Machine-learning estimates, not calculations

ML-predicted r²SCAN+rVV10 gives P4/mbm Hf3Si2(100) on Fm-3m CdO(100) (remark: this method failed a lab check: work of separation) a work of interfacial separation of 3.15 J/m².
ML-predicted r²SCAN+rVV10 predicts that P4/mmm K2PtCl4(201)/Immm K2PtS2(011) has a work of interfacial separation of 0.27 J/m².
ML-predicted r²SCAN+rVV10 gives P21/m ZrTe3(001)/Fm-3m TbAs(100) a work of interfacial separation of 0.52 J/m².
ML-predicted r²SCAN+rVV10 gives Fm-3m Co(111) on P6/mmm ThNi2(10-11) a work of interfacial separation of 3.66 J/m².
ML-predicted r²SCAN+rVV10 predicts that Fd-3m LiZn(110)/R3m InSe(0001) (remark: this method failed a lab check: work of separation) has a work of interfacial separation of 0.52 J/m².
ML-predicted r²SCAN+rVV10 gives P-6m2 WC(10-10)/P213 CoSi(100) a work of interfacial separation of 4.11 J/m².
ML-predicted r²SCAN+rVV10 gives Pbam Y4C5(010)/R-3m BaGeF6(11-20) (remark: this method failed a lab check: work of separation) a work of interfacial separation of 0.91 J/m².
ML-predicted r²SCAN+rVV10 predicts that MoN(10−11) with an Os(0001) overlayer (remark: this method has passed no lab check, and failed one on pairs that react) has a work of separation (WoS) of 4.61 J/m².
ML-predicted r²SCAN+rVV10 gives R-3 MgTiO3(0001)/Pnma YAlO3(110) a work of interfacial separation of 1.82 J/m².
ML-predicted r²SCAN+rVV10 predicts that P-3m1 SnS2(0001)/P-1 In4Sn3O12(01-1) has a work of interfacial separation of 0.37 J/m².
ML-predicted r²SCAN+rVV10 gives Pm-3n Nb3Au(111)/P42/mnm TaO2(100) a work of interfacial separation of 2.49 J/m².
ML-predicted r²SCAN+rVV10 predicts that Ama2 Sr2SnS4(100)/Fm-3m CsF(110) has a work of interfacial separation of 0.73 J/m².
ML-predicted r²SCAN+rVV10 predicts that Pm-3m MgAu(110) on Pnma Cr3C(010) has a work of interfacial separation of 3.29 J/m².
ML-predicted r²SCAN+rVV10 gives Pm-3m TiRe(100)/Pm-3m TiRu(111) a work of interfacial separation of 5.34 J/m².
ML-predicted r²SCAN+rVV10 gives Fm-3m CoSi2(110)/I4/mcm Pt3Ge(211) a work of interfacial separation of 3.69 J/m².
ML-predicted r²SCAN+rVV10 gives Cc BiScO3(010)/Pnma SrHfO3(001) a work of interfacial separation of 2.25 J/m².